Crystal & Space group & Case & Functional & Remark & Transition level ε(-1/0) measured from the VBM [eV] \\
\hline
Ca₂O₇Ta₂ & C2/m, monoclinic & Cl-for-O substitution (Cl_O) & ML-HSE06 & further charges may be stable & 5.41 \\
MgCdO2 & Cm & Al on Cd's site & ML-r2SCAN with HSE06 band edges & further charges may be stable & 2.99 \\